# Properties predicted by machine learning for possibly hypothetical materials

Q: What does ML-r2SCAN+U+rVV10 give for a (01-1)-oriented surface of Cr2F10W in P-1?
A: The γ_surf is 0.75 J/m².

Task: estimate the ML-DFT-r2SCAN result for NNa2O6V in Pnma (remark: without LO-TO splitting).
Answer: top zone-centre optical mode 1328 cm⁻¹

Q: What does ML-r2SCAN+rVV10 give for a-Al–Bi–Nb–O (20.1 at.% Al, 10.4 at.% Bi, 6.7 at.% Nb and 62.7 at.% O) (remark: a learned potential made the glass)?
A: The elastic modulus (E) is 92 GPa.

Task: estimate the ML-DFT-r2SCAN result for Zn3Cd3WSe7S in Pmn21 (at 300 K).
Answer: phonon thermal conductivity of the isotopically pure crystal 3.17 W/m·K

Task: estimate the ML-HSE06 with spin–orbit coupling result for the Al0.875Ga0.125As0.5625P0.4375/In0.375Al0.3125Ga0.3125P heterojunction, (001) orientation, at the in-plane lattice constant of GaAs (remark: this method failed a lab check).
Answer: ΔE_c (In0.375Al0.3125Ga0.3125P relative to Al0.875Ga0.125As0.5625P0.4375) 0.20 eV

Q: What does ML-DFT-r2SCAN give for F6GaNaTl2 in Fm-3m (remark: without LO-TO splitting)?
A: The top zone-centre optical mode is 521 cm⁻¹.

Q: What does an ML model of a learned potential give for amorphous Ge15Ga15Te70?
A: The density (d) is 5.31 g/cm³.

Task: estimate the ML-DFT-HSE06 result for the Se self-interstitial (Se_i) in Rh2S2Se2Sr in Pmmn (remark: further charges may be stable).
Answer: (1+/0) CTL above the VBM 0.42 eV

Task: estimate the ML-HSE06 with spin–orbit coupling result for AlSb/InAs0.5Sb0.5 on AlSb(001) (remark: this method failed a lab check).
Answer: ΔE_v (AlSb relative to InAs0.5Sb0.5) -0.30 eV

Q: What does ML-r2SCAN+rVV10 give for Cu6S7SeV2 in R3m?
A: The formation energy per atom is -0.66 eV atom⁻¹.

Task: estimate the ML-DFT-HSE06 result for S on O's site in NaVO2F2 in P21 (remark: further charges may be stable).
Answer: (1+/0) CTL above the VBM 2.15 eV

Task: estimate the ML-HSE06 with spin–orbit coupling result for the GaAs/In0.5Al0.5As0.3125P0.6875 heterojunction, (001) orientation, at the in-plane lattice constant of AlAs (remark: this method failed a lab check).
Answer: ΔE_c (In0.5Al0.5As0.3125P0.6875 relative to GaAs) 0.25 eV